Learned estimates of DFT results (not first-principles results):

With ML-r²SCAN+rVV10, we obtain for Cu2NiWS6 (space group P2/c) a heat of formation of -0.39 eV per atom. With ML-DFT (r2SCAN), we obtain for Na3Y(BO3)2 (space group P21/c) a static dielectric constant of 8.8. Calculations on trigonal Ga₂AgSb₃Au₆ (space group P3m1, no. 156) with ML-DFT (r2SCAN) yield a K_0 of 90 GPa. Calculations on C12H8Br2O (space group Ccc2) with ML-HSE06 with spin-orbit coupling yield an estimated energy band gap of 3.80 eV.